Q: What does ML-r2SCAN+rVV10 give for face-centered cubic Th (111) covered by cubic LaMg (110) (remark: this method failed a lab check)?
A: The work of separation is 1.86 J/m².

Task: estimate the ML-r2SCAN+rVV10 result for monolayer ZrS3 on Nb(110).
Answer: unrelaxed work of separation 5.96 J/m²